Compound; Space group; Theory; Ionization potential [eV]
(01-18) rhombohedral SnHfCa2N4 surface; R-3m; ML-r²SCAN+rVV10; 3.8